Estimates for ideal, clean interfaces

Within estimated r2SCAN+rVV10, the sodium chloride (110) (rock salt structure)–CuZn(110) interface (remark: this method failed a lab check: a work of adhesion's change between two substrates) is found to have an ideal work of separation (W_sep) of 0.44 J m⁻².

Within estimated r2SCAN+rVV10, a hexagonal titanium(10-10)/cubic TiRu(110) junction is found to have a separation work of 4.56 J m⁻².

a cubic TbZn(100)/monoclinic praseodymium niobate (22-1) junction was studied in estimated r2SCAN+rVV10 (remark: this method failed a lab check: work of separation), where its separation work equals 2.01 J m⁻².

P4/mmm Sr2Nb5O9(001) on Pnma CaZrO3(010) was studied in estimated r2SCAN+rVV10 (remark: this method failed a lab check: work of separation), where its separation work equals 2.72 J m⁻².